A fitted model's guesses for real and hypothetical materials (not simulated directly):

compound & space group & theory & remark & highest-frequency Γ mode without LO–TO splitting [cm^-1] \\
\hline
AgLu5Zn8 & F-43m, No. 216 & ML-PBEsol+U & without LO-TO splitting & 202 \\
K3PaNp2O9 & C2, No. 5 & ML-r2SCAN+U & without LO-TO splitting & 733 \\
Be3Ga2CoAgPo3Te4 & P1, No. 1 & ML-r2SCAN+rVV10 & without LO-TO splitting & 478 \\
SnAl2Te4 & I-4, No. 82 & ML-r2SCAN+rVV10 & without LO-TO splitting & 333 \\
BaMgSiSe4 & P63, No. 173 & ML-DFT-r2SCAN & without LO-TO splitting & 456 \\
LaGd2FeO & Ibam, No. 72 & ML-DFT-r2SCAN & without LO-TO splitting & 342 \\
ZnAlON & Pc & ML-DFT-HSE06 & without LO-TO splitting & 788 \\
C22H28N2O6 & P-1, No. 2 & ML-r2SCAN+rVV10 & without LO-TO splitting & 3287 \\
SrEuVO2Br2 & I4mm, No. 107 & ML-r2SCAN+U & without LO-TO splitting & 561 \\
TiGeCrO6 & Cmmm & ML-DFT-r2SCAN & without LO-TO splitting & 804 \\
ordered GeTe0.2S1.8 & Pnna, No. 52 & ML-r2SCAN+rVV10 & without LO-TO splitting & 457 \\
Nd4CuO7 & C2/m, No. 12 & ML-DFT-r2SCAN & without LO-TO splitting & 597 \\
Na3AgS2 & Ibam, No. 72 & ML-DFT-r2SCAN & without LO-TO splitting & 310 \\
Cd4Sn3Si3O12S & P-43n & ML-DFT-r2SCAN & without LO-TO splitting & 989 \\
Zr4CuTe4O21 & C2/c, No. 15 & ML-DFT-r2SCAN & without LO-TO splitting & 828 \\
Zr5CN4 & Cmcm, No. 63 & ML-DFT-r2SCAN & without LO-TO splitting & 615 \\
CaTiF6 & P1, No. 1 & ML-r2SCAN+U & without LO-TO splitting & 679 \\
KNbSi2O7 & P4bm & ML-DFT-r2SCAN & without LO-TO splitting & 1163 \\
ZnCoO2 & C2/m, No. 12 & ML-DFT-r2SCAN & without LO-TO splitting & 548 \\
AlCr2VS6 & R3, No. 146 & ML-r2SCAN+rVV10 & without LO-TO splitting & 393 \\
AgInSiS4 & I-4 & ML-r2SCAN+rVV10 & without LO-TO splitting & 524 \\
UBiAuO6 & C2/m, No. 12 & ML-r2SCAN+rVV10 & without LO-TO splitting & 736 \\
RaCo(SeO4)2 & R-3, No. 148 & ML-r2SCAN+U & without LO-TO splitting & 889 \\
ZnBeO2 & P41212 & ML-DFT-r2SCAN & without LO-TO splitting & 819 \\